| formula | symmetry | system | method | remark | result |
|---|---|---|---|---|---|
| Mg<sub>2</sub>As<sub>3</sub>P<sub>3</sub>Pd<sub>4</sub>Au<sub>4</sub> | Pm, monoclinic | - | ML-r2SCAN meta-GGA | - | formation energy with spin-orbit coupling -0.3 eV/atom |
| HfO3 | P21/m | - | ML-r2SCAN+rVV10 and r2SCAN | - | highest polar longitudinal frequency 1141 cm-1 |
| Rh<sub>2</sub>LaB<sub>2</sub> | Fddd, orthorhombic | (110)-oriented surface | ML-r2SCAN meta-GGA | - | tensile surface stress averaged over directions 1.7 N/m |
| Pd<sub>7</sub>Mg<sub>4</sub>Sb<sub>4</sub> | P-43m, cubic | - | ML-r2SCAN meta-GGA | - | Debye temperature 248 K |
| CoZr<sub>3</sub> | P6<sub>3</sub>/mmc, hexagonal | - | ML-r2SCAN meta-GGA | - | permittivity at 633 nm (ε1) -2 |
| MoZrSr<sub>2</sub>O<sub>6</sub> | P-1, triclinic | - | ML-r2SCAN+U and HSE06 | - | ionic permittivity 23 |
| amorphous germanium-silicon-carbon-nitrogen (12 at.% Ge, 48 at.% Si, 16 at.% C and 24 at.% N, 2.024 g/cm3) | - | - | ML-r2SCAN+rVV10 | a learned potential made the glass | mean bond length 1.99 Å |
| C<sub>12</sub>H<sub>16</sub>Cu<sub>3</sub>N<sub>16</sub>S<sub>2</sub> | C2/m, monoclinic | - | ML-r2SCAN+rVV10 shifted to the HSE06 gap | - | birefringence at 589 nm 0.5 |